Machine-learning estimates, not calculations

- Pt2B(10-10)/Co2FeAl(110) interface: estimated r2SCAN+rVV10 interface separation energy 4 J/m2
- Cu(110)/CuRhO2(10-14) interface: estimated r2SCAN+rVV10 (remark: this method failed a lab check: work of separation) interface separation energy 2.4 J/m2
- InN(11-20)/AlGaAs2(100) [zincblende (110)] interface: estimated r2SCAN+rVV10 interface separation energy 1.6 J/m2
- InBi(001)/InTe(100) interface: estimated r2SCAN+rVV10 interface separation energy 0.4 J/m2